{"formula": "amorphous Co87Al13 oxide", "xc": "ML-r²SCAN+rVV10", "remark": "a learned potential made the glass", "ρ [g cm⁻³]": 5.30}
{"formula": "amorphous Sb-Ti (33 at.% Ti, balance Sb)", "xc": "ML-r²SCAN+rVV10", "remark": "a learned potential made the glass", "ρ [g cm⁻³]": 6.04}
{"formula": "amorphous Si/Ti-doped TeO₂ (12 cation % Si and 9 cation % Ti)", "xc": "ML-r²SCAN+rVV10", "remark": "a learned potential made the glass", "ρ [g cm⁻³]": 5.13}
{"formula": "amorphous Si69B15Al9Li7 oxide", "xc": "ML-r²SCAN+rVV10", "remark": "a learned potential made the glass", "ρ [g cm⁻³]": 2.20}